Machine-learning estimates, not calculations

Q: What does ML-predicted r2SCAN+rVV10 give for Nb (110) on a Ga$_2$Te$_5$ (121) substrate (remark: this method failed a lab check: work of separation)?
A: The work of interfacial separation is 2.8 J/m^2.

Q: What does ML-predicted r2SCAN+rVV10 give for Pm-3m ScPt(111) on I4/mmm Th2N2Te(101) (remark: this method failed a lab check: work of separation)?
A: The work of interfacial separation is 1.5 J/m^2.

Task: estimate the ML-predicted r2SCAN+rVV10 result for Cr$_3$C$_2$ (100) on a ZrIr$_3$ (110) substrate.
Answer: work of interfacial separation 5.5 J/m^2

Q: What does ML-predicted r2SCAN+rVV10 give for Tl(0001) on NiGe(210) (MnP structure) (remark: this method has passed no lab check, and failed one on pairs that react)?
A: The work of separation (WoS) is 1.4 J/m^2.

Q: What does ML-predicted r2SCAN+rVV10 give for Sc$_3$InN (100) on a ScPO$_4$ (110) substrate (remark: this method failed a lab check: work of separation)?
A: The work of interfacial separation is 1.3 J/m^2.

Q: What does ML-predicted r2SCAN+rVV10 give for PtTe (0001) on a Ti$_2$GaN (0001) substrate?
A: The work of interfacial separation is 2.7 J/m^2.

Task: estimate the ML-predicted r2SCAN+rVV10 result for CuAu (001) on a Ru (10$\bar{1}$1) substrate.
Answer: work of interfacial separation 4.2 J/m^2

Task: estimate the ML-predicted r2SCAN+rVV10 result for a film of Re (0001) on SiC (10$\bar{1}$0) (4H structure) (remark: this method failed its lab check).
Answer: work of separation (WoS) 3.6 J/m^2

Task: estimate the ML-predicted r2SCAN+rVV10 result for Ni$_3$Ge (100) on a TaN (10$\bar{1}$0) [P$\bar{6}$2m] substrate.
Answer: work of interfacial separation 4.9 J/m^2

Task: estimate the ML-predicted r2SCAN+rVV10 result for NbGe$_2$ (0001) on a CoSi$_2$ (111) substrate.
Answer: work of interfacial separation 2.8 J/m^2

Q: What does ML-predicted r2SCAN+rVV10 give for Ta$_5$N$_6$ (0001) on a ZrGe$_2$ (010) substrate?
A: The work of interfacial separation is 2.9 J/m^2.

Task: estimate the ML-predicted r2SCAN+rVV10 result for NbO (100) on a hexagonal CdS (10$\bar{1}$0) substrate (remark: this method failed a lab check: work of separation).
Answer: work of interfacial separation 1.7 J/m^2

Q: What does ML-predicted r2SCAN+rVV10 give for P4/mmm CoPt(101) on Fd-3m LuIr2(100)?
A: The work of interfacial separation is 3.6 J/m^2.

Task: estimate the ML-predicted r2SCAN+rVV10 result for HoRh (100) on a PdCoO$_2$ (0001) substrate.
Answer: work of interfacial separation 5.5 J/m^2

Q: What does ML-predicted r2SCAN+rVV10 give for SmRh (100) on a PtTe (0001) substrate?
A: The work of interfacial separation is 2.1 J/m^2.

Q: What does ML-predicted r2SCAN+rVV10 give for a film of Bi (0001) on SrMoO$_3$ (110) (cubic perovskite structure) (remark: this method has passed no lab check, and failed one on pairs that react)?
A: The work of separation (WoS) is 0.6 J/m^2.

Task: estimate the ML-predicted r2SCAN+rVV10 result for TiSi (110) on a CdP$_2$ (110) substrate (remark: this method failed a lab check: work of separation).
Answer: work of interfacial separation 1.5 J/m^2

Task: estimate the ML-predicted r2SCAN+rVV10 result for WB (112) on an OsAl$_2$ (001) substrate (remark: this method failed a lab check: work of separation).
Answer: work of interfacial separation 3.7 J/m^2

Task: estimate the ML-predicted r2SCAN+rVV10 result for P63/mmc NiAs(10-10) on Pnma Cr3C2(001).
Answer: work of interfacial separation 2.9 J/m^2

Q: What does ML-predicted r2SCAN+rVV10 give for R-3m Bi(01-12) on Pmc21 ScAlN2(100) [wurtzite (11-20)] (remark: this method failed a lab check: work of separation)?
A: The work of interfacial separation is 0.8 J/m^2.

Q: What does ML-predicted r2SCAN+rVV10 give for a film of Ta (110) on YAlO$_3$ (010) (orthorhombic perovskite structure) (remark: this method failed a lab check: a work of adhesion's change between two substrates)?
A: The work of separation (WoS) is 2.8 J/m^2.

Task: estimate the ML-predicted r2SCAN+rVV10 result for Ti (10$\bar{1}$0) on a LaCuO$_2$ (01$\bar{1}$2) substrate (remark: this method failed a lab check: work of separation).
Answer: work of interfacial separation 2.6 J/m^2

Q: What does ML-predicted r2SCAN+rVV10 give for PtAl (111) on a Bi$_2$Te$_3$ (0001) substrate (remark: this method failed a lab check: work of separation)?
A: The work of interfacial separation is 1.1 J/m^2.

Q: What does ML-predicted r2SCAN+rVV10 give for Fe$_2$B (001) on a Gd$_2$Ti$_2$O$_7$ (100) substrate (remark: this method failed a lab check: work of separation)?
A: The work of interfacial separation is 1.7 J/m^2.